Formula, Symmetry, Functional, Remark, Result
Os(0001) on RuO2(101) (rutile structure), -, ML-r²SCAN+rVV10, this method failed a lab check, metal–substrate work of adhesion Wa (not exceeding 2σ_metal) 2.97 J/m^2
trigonal Y2ThC2, "P-3m1, #164", ML-r2SCAN, -, transverse speed of sound 2.23 km s⁻¹
rhombohedral MgPd6Al8, "R-3, #148", ML-r2SCAN, -, absorptive part of the interband relative permittivity at 3 eV 11.4
C6F10Cl4N2Pt, P21/c, ML-r²SCAN+rVV10, -, SOC-corrected formation energy -1.05 eV/atom